README: all listed values are machine-learned estimates of what the stated method would give and should not be cited as calculations or measurements. Some random noise has been added.

Question: For an extra Zr atom between lattice sites paired with the Pd interstitial at nearest-neighbour distance in ZnSe, what is the binding energy (neutral pair relative to its separate neutral parts, positive if bound) in surrogate HSE06? Answer: 1.6 eV.
System: the Hf_i defect and one O atom in an interstitial position side by side in 3C-SiC (remark: all defects neutral); functional: surrogate HSE06; pair binding energy: 2.34 eV.
We consider the P-on-Mo substitution and Si on the S sublattice in adjacent positions in the bulk 2H-MoS2 lattice, for which the surrogate HSE06 binding energy (separated minus paired, all defects neutral) is 2.1 eV.
For a system consisting of SrTiO3 containing Cd substituting for Ti and a single Sr vacancy as nearest neighbours, the surrogate HSE06 pair dissociation energy (energy needed to split the neutral pair into isolated neutral defects) is -0.6 eV.
This section concerns GeO2 (P3121) containing Br at a site normally held by O and a vacancy left by a missing O atom as nearest neighbours, whose complex binding energy (sum of the two neutral formation energies minus that of the neutral pair) in surrogate HSE06 is 1.2 eV.
Next is the nearest-neighbour configuration of the W interstitial and an extra Mn atom between lattice sites in α-Al2O3, where surrogate HSE06 puts the binding energy (neutral pair relative to its separate neutral parts, positive if bound) at -0.32 eV.
For reference, the surrogate HSE06 pair binding energy (energy of the isolated neutral defects minus that of the neutral pair) for the H_i defect immediately neighbouring one O atom in an interstitial position in Sc2O3 (Ia-3) is about 3.40 eV.
